{"formula": "O-terminated diamond(110) covered by TiIr", "xc": "ML-r²SCAN", "interfacial energy γ [J/m^2]": -3.62}
{"formula": "(001) ZrPd₂Bi₂ surface", "sg": "P2₁/m, no. 11", "xc": "ML-r²SCAN", "surface energy [J/m^2]": 0.49}
{"formula": "Ta₂NbN₄", "sg": "I4/mmm, no. 139", "xc": "ML-r2SCAN, quasi-harmonic to first order", "α_V/3 at 300 K (r2SCAN) [ppm/K]": 6.7}
{"formula": "amorphous Ge–Sb–Se–S (12 at.% Ge, 26 at.% Sb, 26 at.% Se and 36 at.% S)", "xc": "ML-r2SCAN+rVV10", "remark": "a learned potential made the glass", "per-atom formation energy [eV/atom]": -0.21}
{"formula": "a-SiO₂/a-HfO₂ (oxide layer: 50% Lu + 50% W)", "xc": "ML-r²SCAN", "remark": "a learned potential made the glass; this method failed a lab check; the HfO2 is largely crystalline", "threshold voltage shift [V]": -0.099}
{"formula": "Sr₃GeSe₃S", "sg": "R3m, no. 160", "case": "temperature: 300", "xc": "ML-r2SCAN+rVV10", "direction-averaged phonon thermal conductivity of the isotopically pure crystal at 300 K from the Boltzmann transport equation with r2SCAN [W m-1 K-1]": 2.03}
{"formula": "(I6O8N4)Cl2", "sg": "Cc", "xc": "ML-r2SCAN+rVV10", "conduction-band effective mass [m0]": 1.73}
{"formula": "RbHClF", "sg": "Ima2", "case": "(110) surface, from the bulk band edges", "xc": "ML-HSE06", "ionisation energy [eV]": 7.58}
{"formula": "amorphous TiSiOx (Ti:Si = 57:43)", "xc": "an ML model of a learned potential", "density [g cm⁻³]": 3.12}
{"formula": "Cr₂Si", "sg": "Pmmn, no. 59", "case": "Si and Cr on each other's sites, charge: 0", "xc": "ML-r²SCAN", "formation energy of a close antisite pair [eV]": 2.22}
{"formula": "LiZnSCl", "sg": "Pmma", "xc": "ML-r2SCAN+rVV10", "predicted VBM–CBM gap [eV]": 3.57}
{"formula": "Ti₂CCl₂/1L bismuth oxyiodide contact", "xc": "ML-r2SCAN+rVV10 with HSE06 band edges", "remark": "this method failed a lab check", "n-type barrier height [eV]": -0.04}
{"formula": "two-layer OsAg₂Cl₆", "xc": "ML-r2SCAN+rVV10", "remark": "this method failed a lab check", "work of separation W_sep [J/m^2]": 0.242}
{"formula": "InB₇N₈", "sg": "Cm, no. 8", "case": "B and In on each other's sites, charge: 0", "xc": "ML-r²SCAN", "formation energy of a close antisite pair [eV]": 0.52}
{"formula": "NdCuTe₂", "sg": "P2₁/c, no. 14", "xc": "ML-r2SCAN, without spin-orbit coupling, over all directions", "conduction-band effective mass [m0]": 0.39}
{"formula": "Sc5Rh6Cu", "sg": "I-43m", "xc": "ML-r²SCAN", "modulus of elasticity in shear [GPa]": 54}
{"formula": "(100) P₂O₅ surface", "sg": "Pnma, no. 62", "xc": "ML-r²SCAN", "ionisation energy [eV]": 9.83}
{"formula": "LiVWS₄", "sg": "Pmma, no. 51", "xc": "ML-r2SCAN+U+rVV10 and PBEsol+U", "ε_s": 14.3}
{"formula": "Al₀.₄₃₇₅Ga₀.₅₆₂₅As₀.₄₃₇₅P₀.₅₆₂₅/In₀.₇₅Ga₀.₂₅As₀.₁₂₅P₀.₈₇₅ heterojunction grown on GaAs(110)", "xc": "ML-HSE06 + spin-orbit coupling", "remark": "this method failed a lab check", "conduction band offset of In₀.₇₅Ga₀.₂₅As₀.₁₂₅P₀.₈₇₅ with respect to Al₀.₄₃₇₅Ga₀.₅₆₂₅As₀.₄₃₇₅P₀.₅₆₂₅ [eV]": -0.30}
{"formula": "Zn₃Ca₁₁O₁₃", "sg": "P1, no. 1", "xc": "ML-r²SCAN", "enthalpy of formation [eV/atom]": -2.78}
{"formula": "C₉H₁₀N₂S₂", "sg": "P-1, no. 2", "case": "temperature: 300", "xc": "ML-r2SCAN+rVV10", "direction-averaged phonon thermal conductivity of the isotopically pure crystal at 300 K from the Boltzmann transport equation with r2SCAN [W m-1 K-1]": 1.55}
{"formula": "Sb₂OSe₂", "sg": "P-1, no. 2", "xc": "ML-r2SCAN+rVV10", "remark": "without LO-TO splitting", "highest Γ-point phonon frequency [cm^-1]": 631}
{"formula": "ScZr2InC", "sg": "P4/mmm", "case": "(001) surface", "xc": "ML-r²SCAN", "surface energy [J/m^2]": 1.77}
{"formula": "AlTiPO6", "sg": "P42nm", "xc": "ML-HSE06", "predicted VBM–CBM gap [eV]": 3.23}
{"formula": "AlGaAs₂(001) covered by Sc₃In", "xc": "ML-r²SCAN", "interfacial energy γ [J/m^2]": -1.24}
{"formula": "amorphous Si41As13Se46", "xc": "ML-r2SCAN with HSE06's shift", "remark": "a learned potential made the glass; this method failed a lab check", "predicted Tauc band gap [eV]": 2.01}
{"formula": "(0001) Ba₂MgIrO₆ surface", "sg": "P-3m1, no. 164", "case": "from the bulk band edges", "xc": "ML-r²SCAN", "ionisation energy [eV]": 3.81}
{"formula": "tetragonal Mo₃B₂(110) contact to orthorhombic AlGaN₂(010) [wurtzite (10-10)]", "xc": "ML-r2SCAN+rVV10 with HSE06 band edges", "remark": "this method failed a lab check", "n-type barrier height [eV]": 1.85}
{"formula": "Ra₄Ni₃O₉", "sg": "P321, no. 150", "xc": "ML-r2SCAN+U and HSE06", "ε_s": 16.3}
{"formula": "MoN2", "sg": "P-6m2", "case": "S on N's site", "xc": "an ML model of the study of a defect (r2SCAN, against HSE06's band edges)", "remark": "further charges may be stable", "defect formation enthalpy at mid-gap E_F under the growth conditions most favourable to the defect [eV]": 3.49}
{"formula": "MgSnTe₆As₆", "sg": "I-42d, no. 122", "xc": "ML-r²SCAN", "hole effective mass [m0]": 0.67}
{"formula": "CeO_x-inserted amorphous SiO₂/HfO₂ at a cation dose of 10.9×10¹⁴ cm⁻²", "xc": "ML-r²SCAN", "remark": "a learned potential made the glass; this method failed a lab check; the HfO2 is largely crystalline", "threshold voltage shift [V]": -0.486}